Neural-network predictions for known or invented materials (not calculations)

crystal	symmetry	theory	result
Ta2Co3Sc2	F-43m	ML-r2SCAN meta-GGA	second-order elastic constant C<sub>11</sub> 233 GPa
Ba<sub>2</sub>GeBi<sub>4</sub>S<sub>10</sub>	No. 135	ML-r²SCAN+rVV10	first moment of the normalized phonon density of states 162 cm^-1
PtAsTe	No. 29	ML-r2SCAN meta-GGA	interband imaginary permittivity ε″ at 5 eV 8.45
Cs<sub>4</sub>OsH<sub>6</sub>	No. 229	ML-r2SCAN meta-GGA	volume per atom 22.6 Å³/atom